Surrogate-model predictions

Task: estimate the ML-r2SCAN+rVV10 result for P63/mcm Ti5Si3(10-10) on P63/mmc Mg(10-10).
Answer: ideal work of separation 2.25 J/m2

Q: What does ML-r2SCAN+rVV10 give for Pm-3m LaPb3(110) on Pm-3m YPt3(111)?
A: The ideal work of separation is 2.47 J/m2.

Task: estimate the ML-r2SCAN+rVV10 result for I41md TaP(001) on P4/mmm CoPt(101).
Answer: ideal work of separation 5.09 J/m2

Task: estimate the ML-r2SCAN+rVV10 result for Sr$_{2}$Ta$_{2}$O$_{7}$(010) [Cmcm] covered by XeF$_{4}$(10-2) [P2$_{1}$/c].
Answer: ideal work of separation 0.64 J/m2

Task: estimate the ML-r2SCAN+rVV10 result for SrCuAs(0001) [P6$_{3}$/mmc] covered by ZnS(0001)A [P6$_{3}$mc].
Answer: ideal work of separation 0.81 J/m2

Q: What does ML-r2SCAN+rVV10 give for MoB$_{2}$(01-12) [R-3m] covered by Pd$_{2}$B(101) [Pnnm]?
A: The ideal work of separation is 3.4 J/m2.

Q: What does ML-r2SCAN+rVV10 give for Ca$_{3}$BiN(110) [Pm-3m] covered by GaP(110) [F-43m]?
A: The ideal work of separation is 0.87 J/m2.

Task: estimate the ML-r2SCAN+rVV10 result for InF$_{3}$(0001) [R-3c] covered by LuIr$_{2}$(111) [Fd-3m] (remark: this method failed a lab check: work of separation).
Answer: ideal work of separation 2.64 J/m2